Predictions of a model fitted to DFT for real and hypothetical materials (not first-principles results):

With ML-r2SCAN, we obtain for trigonal SrRu2O6 (P-31m, no. 162) (at 300 K) a lattice thermal conductivity κ_l in the absence of isotopic disorder of 7.2 W m-1 K-1. Calculations on orthorhombic C14H6CuN7 (C2221, no. 20) (at 300 K) with ML-r²SCAN+rVV10 yield a lattice thermal conductivity κ_l in the absence of isotopic disorder of 1.03 W m-1 K-1. Calculations on monoclinic MgS2 (C2/c, no. 15) (at 300 K) with ML-r²SCAN+rVV10 yield a lattice thermal conductivity κ_l in the absence of isotopic disorder of 9.4 W m-1 K-1. Calculations on RbCdGaTe3 (Cm) (at 300 K) with ML-r²SCAN+rVV10 yield a lattice thermal conductivity κ_l in the absence of isotopic disorder of 0.66 W m-1 K-1. With ML-r2SCAN, we obtain for triclinic Mg5Nb4O15 (P1, no. 1) (at 300 K) a lattice thermal conductivity κ_l in the absence of isotopic disorder of 3.9 W m-1 K-1. With ML-r2SCAN, we obtain for BiHfCl7 (Pmc21) (at 300 K) a lattice thermal conductivity κ_l in the absence of isotopic disorder of 0.49 W m-1 K-1. With ML-r2SCAN, we obtain for monoclinic Sr2BiInO6 (P21/c, no. 14) (at 300 K) a lattice thermal conductivity κ_l in the absence of isotopic disorder of 3.3 W m-1 K-1. Calculations on tetragonal AlTaO4 (I41md, no. 109) (temperature: 300) with ML-r2SCAN yield a lattice contribution to the thermal conductivity at 300 K (directional average, single isotope per element, r2SCAN + BTE) of 10.7 W m-1 K-1. Calculations on monoclinic Sr3FeNi2N4 (P21/c, no. 14) (at 300 K) with ML-r2SCAN yield a lattice thermal conductivity κ_l in the absence of isotopic disorder of 4.7 W m-1 K-1. With ML-r2SCAN, we obtain for orthorhombic BaGaON (Pbam, no. 55) (at 300 K) a lattice thermal conductivity κ_l in the absence of isotopic disorder of 3.6 W m-1 K-1. With ML-r²SCAN+rVV10, we obtain for orthorhombic Fr6K2NaIn3Bi6 (Amm2, no. 38) (at 300 K) a lattice thermal conductivity κ_l in the absence of isotopic disorder of 0.295 W m-1 K-1. Calculations on LiCr(SO4)(OH) (P21/c) (at 300 K) with ML-r²SCAN+U yield a lattice thermal conductivity κ_l in the absence of isotopic disorder of 2.61 W m-1 K-1. Calculations on cubic Mg2Al2O5 (Im-3m, no. 229) with ML-r2SCAN yield a lattice contribution to the thermal conductivity at 300 K (directional average, single isotope per element, r2SCAN + BTE) of 17.2 W m-1 K-1. With ML-r²SCAN+rVV10, we obtain for tetragonal ZnIn2SnAs4 (I-42m, no. 121) a lattice contribution to the thermal conductivity at 300 K (directional average, single isotope per element, r2SCAN + BTE) of 17.0 W m-1 K-1. With ML-r2SCAN, we obtain for orthorhombic YBO3 (Cmcm, no. 63) (at 300 K) a lattice thermal conductivity κ_l in the absence of isotopic disorder of 8.1 W m-1 K-1. Calculations on trigonal GeS2 (P-3m1, no. 164) (at 300 K) with ML-r²SCAN+rVV10 yield a lattice thermal conductivity κ_l in the absence of isotopic disorder of 10.2 W m-1 K-1. With ML-r2SCAN, we obtain for H24C24BrN3O4 (P21) a lattice contribution to the thermal conductivity at 300 K (directional average, single isotope per element, r2SCAN + BTE) of 1.08 W m-1 K-1. Calculations on Rb3Li3Ho4Br18 (P21) (at 300 K) with ML-r²SCAN+rVV10 yield a lattice thermal conductivity κ_l in the absence of isotopic disorder of 0.299 W m-1 K-1. With ML-r²SCAN+rVV10, we obtain for monoclinic YbTi2H2BrO6 (P21/c, no. 14) (at 300 K) a lattice thermal conductivity κ_l in the absence of isotopic disorder of 3.4 W m-1 K-1. Calculations on BeTi2O4 (P21/c) (at 300 K) with ML-r²SCAN+U yield a lattice thermal conductivity κ_l in the absence of isotopic disorder of 14.5 W m-1 K-1. Calculations on triclinic Ga6SeO12 (P-1, no. 2) with ML-r2SCAN yield a lattice contribution to the thermal conductivity at 300 K (directional average, single isotope per element, r2SCAN + BTE) of 6.8 W m-1 K-1. With ML-r²SCAN+rVV10, we obtain for hexagonal Mg3HgTe6Se2 (P63/mmc, no. 194) (at 300 K) a lattice thermal conductivity κ_l in the absence of isotopic disorder of 0.95 W m-1 K-1. Calculations on La3NBr6 (Pbca) with ML-r²SCAN+rVV10 yield a lattice contribution to the thermal conductivity at 300 K (directional average, single isotope per element, r2SCAN + BTE) of 0.64 W m-1 K-1. Calculations on triclinic Ba3Si6O12As2 (P1, no. 1) (at 300 K) with ML-r2SCAN yield a lattice thermal conductivity κ_l in the absence of isotopic disorder of 1.64 W m-1 K-1.